Surrogate-model predictions

Task: estimate the surrogate r2SCAN+rVV10 result for Pa-3 PdAs2(111) on Fddd TiGe2(001).
Answer: work of separation 2.36 J/m²

Q: What does surrogate r2SCAN+rVV10 give for a film of Imm2 Cu2SnTe3(010) on Aea2 Si2CN4(100) (remark: this method failed a lab check: work of separation)?
A: The work of separation is 0.39 J/m².

Q: What does surrogate r2SCAN+rVV10 give for the interface between Sr(111) and Si-ended W5Si3(110) (remark: this method has passed no lab check, and failed one on pairs that react)?
A: The work of separation is 1.85 J/m².

Task: estimate the surrogate r2SCAN+rVV10 result for Fm-3m ZrB12(100) on Fm-3m Cs2PbCl6(100) (remark: this method failed a lab check: work of separation).
Answer: work of separation 0.55 J/m²